# Predictions of a model fitted to DFT for real and hypothetical materials (not first-principles results)

When amorphous CaHfSiON (26.5 at.% Ca, 11.2 at.% Hf, 7.2 at.% Si, 38.6 at.% O and 16.5 at.% N) is calculated with ML-DFT-r2SCAN (remark: a learned potential made the glass), the static relative permittivity εr is 14.8.
We ran ML-DFT-r2SCAN on amorphous Sb84Sn16 oxide (remark: a learned potential made the glass) and found that its static relative permittivity εr is 15.0.
When amorphous silicon tin indium calcium oxide (Sn/(Si+Sn+In+Ca) = 0.24, In/(Si+Sn+In+Ca) = 0.22, Ca/(Si+Sn+In+Ca) = 0.14) is calculated with ML-DFT-r2SCAN (remark: a learned potential made the glass), the static relative permittivity εr is 9.9.
We ran ML-DFT-r2SCAN on amorphous Ge–As–Se (31 at.% Ge, 21 at.% As and 48 at.% Se) (remark: a learned potential made the glass) and found that its static relative permittivity εr is 12.7.
We ran ML-DFT-r2SCAN on amorphous zinc tin aluminum oxide (Sn/(Zn+Sn+Al) = 0.4, Al/(Zn+Sn+Al) = 0.14) (remark: a learned potential made the glass) and found that its static relative permittivity εr is 13.7.
We ran ML-DFT-r2SCAN on amorphous Zn63Al24Sb13 oxide (remark: a learned potential made the glass) and found that its static relative permittivity εr is 12.1.
When amorphous BiCaON (29.4 at.% Bi, 19.6 at.% Ca, 25.5 at.% O and 25.5 at.% N) is calculated with ML-DFT-r2SCAN (remark: a learned potential made the glass), the static relative permittivity εr is 21.0.
When amorphous Si–As–Se (31 at.% Si, 37 at.% As and 32 at.% Se) is calculated with ML-DFT-r2SCAN (remark: a learned potential made the glass), the static relative permittivity εr is 9.0.
When amorphous Si65Al20Se15 oxide is calculated with ML-DFT-r2SCAN (remark: a learned potential made the glass), the static relative permittivity εr is 4.58.
When amorphous Si47B36P17 oxide is calculated with ML-DFT-r2SCAN (remark: a learned potential made the glass), the static relative permittivity εr is 3.85.
When amorphous In–As–Te–Se (22 at.% In, 22 at.% As, 35 at.% Te and 21 at.% Se) is calculated with ML-DFT-r2SCAN (remark: a learned potential made the glass), the static relative permittivity εr is 20.9.
We ran ML-DFT-r2SCAN on amorphous scandium germanium zirconium oxide (Ge/(Sc+Ge+Zr) = 0.32, Zr/(Sc+Ge+Zr) = 0.18) (remark: a learned potential made the glass) and found that its static relative permittivity εr is 16.0.
We ran ML-DFT-r2SCAN on amorphous Ge43S44Se13 (remark: a learned potential made the glass) and found that its static relative permittivity εr is 13.4.
We ran ML-DFT-r2SCAN on amorphous LaHfGeON (16.1 at.% La, 11.7 at.% Hf, 8.8 at.% Ge, 59.5 at.% O and 3.8 at.% N) (remark: a learned potential made the glass) and found that its static relative permittivity εr is 19.0.
We ran ML-DFT-r2SCAN on amorphous titanium germanium hafnium niobium oxide (Ge/(Ti+Ge+Hf+Nb) = 0.25, Hf/(Ti+Ge+Hf+Nb) = 0.18, Nb/(Ti+Ge+Hf+Nb) = 0.09) (remark: a learned potential made the glass) and found that its static relative permittivity εr is 18.2.
We ran ML-DFT-r2SCAN on amorphous gallium indium niobium tin oxide (In/(Ga+In+Nb+Sn) = 0.33, Nb/(Ga+In+Nb+Sn) = 0.21, Sn/(Ga+In+Nb+Sn) = 0.09) (remark: a learned potential made the glass) and found that its static relative permittivity εr is 15.6.
When amorphous WSiON (22.7 at.% W, 8.8 at.% Si, 34.3 at.% O and 34.3 at.% N) is calculated with ML-DFT-r2SCAN (remark: a learned potential made the glass), the static relative permittivity εr is 14.6.
We ran ML-DFT-r2SCAN on amorphous Si92La8 oxynitride with 20% N (remark: a learned potential made the glass) and found that its static relative permittivity εr is 6.14.
When amorphous Hf–Se–S (23 at.% Hf, 65 at.% Se and 12 at.% S) is calculated with ML-DFT-r2SCAN (remark: a learned potential made the glass), the static relative permittivity εr is 14.9.
We ran ML-DFT-r2SCAN on amorphous As–Se–S (58 at.% As, 20 at.% Se and 22 at.% S) (remark: a learned potential made the glass) and found that its static relative permittivity εr is 11.1.
When amorphous boron barium oxide (Ba/(B+Ba) = 0.12) is calculated with ML-DFT-r2SCAN (remark: a learned potential made the glass), the static relative permittivity εr is 5.51.
When amorphous Ta–Ga–Se (21 at.% Ta, 18 at.% Ga and 61 at.% Se) is calculated with ML-DFT-r2SCAN (remark: a learned potential made the glass), the static relative permittivity εr is 14.8.
We ran ML-DFT-r2SCAN on amorphous silicon indium tungsten tin oxide (In/(Si+In+W+Sn) = 0.3, W/(Si+In+W+Sn) = 0.11, Sn/(Si+In+W+Sn) = 0.1) (remark: a learned potential made the glass) and found that its static relative permittivity εr is 8.3.
When amorphous Fe55Si45 oxide is calculated with ML-DFT-r2SCAN (remark: a learned potential made the glass), the static relative permittivity εr is 7.6.